Ir3Pb on amorphous Al2O3
functional: ML-r2SCAN
remark: a learned potential made the glass; this method failed a lab check
effective work function: 4.43 eV

solid solution of tungsten in aluminum at a temperature of 700 K
functional: ML-r2SCAN
free energy of solute segregation to grain boundaries: -0.35 eV